Estimates only: a machine-learned model predicted what each named method would give, and no value below is a calculation or measurement. Some random noise has been added.

For a film of Fe(110) on BaO-ended BaTiO3(001) (cubic perovskite structure) with F at 2.1 atoms per nm² at the interface (remark: not checked against measurements), the work of separation (relaxed, with the impurity staying on whichever surface gives the lower energy) expected from surrogate r2SCAN is about 0.2 J/m2.
If you need the pairwise binding energy for a single Ru interstitial immediately neighbouring substitutional Ga in germanium (remark: all defects neutral), surrogate HSE06 gives 1.41 eV.
Within the surrogate r2SCAN approximation, the segregation energy (negative when the best interface site is more stable than a site inside the semiconductor) for Bi at a site normally held by Ge at an interface site in the Os/Ge(110) stack (remark: an idealized interface) takes the value about -1.31 eV.
Modelling a pair of adjacent defects in β-Ga2O3 comprising the H_i defect and As at a site normally held by Ga (remark: all defects neutral) with surrogate HSE06, one finds that the binding energy is 0.8 eV.
Question: For interstitial B placed at the VPt2 (relaxed from COD 1538092)-on-Si(110) interface (remark: an idealized interface), what is the interfacial dopant segregation energy in surrogate r2SCAN? Answer: -2.6 eV.
Evaluating the relaxed interfacial work of separation for Si-ended CoSi(111) (FeSi structure) covered first with O at an areal density of 13.1 nm^-2 and then with Mo(110) (remark: this method has passed no lab check, and failed one on pairs that react) with surrogate r2SCAN+rVV10 gives 1.5 J/m2.
Next is monolayer MoTe2 with one P atom in place of a host Mo atom sitting right next to S at a site normally held by Mo, where surrogate HSE06 puts the complex binding energy (sum of the two neutral formation energies minus that of the neutral pair) at 0.6 eV.
Method: surrogate r2SCAN; property: minimum segregation energy (interface minus semiconductor interior, at the most favourable site); structure: the Ag_i defect at the interface that Si(110) forms with VN (rock salt) (remark: an idealized interface); value: -1.05 eV.
Going by surrogate r2SCAN, the dopant segregation energy for the Hf4CuSi4/Si(001) heterointerface hosting an extra Ag atom between lattice sites (remark: an idealized interface) should be -2.4 eV.
Using surrogate r2SCAN, we find that the interface segregation energy for the Hf/Ge(001) heterointerface hosting the Ga_Ge substitutional defect (remark: an idealized interface) is about -0.37 eV.
